Task: estimate the ML-r2SCAN+rVV10 result for the (1 5 0) surface plane of K₇Hf₂Cu₁₄Te₂₄ in F222.
Answer: E_vac − EF 4.64 eV